## Ca2BiBr (R-3m, No. 166)
ML-r2SCAN shifted to the HSE06 gap + SOC results
birefringence at long wavelengths: 0.095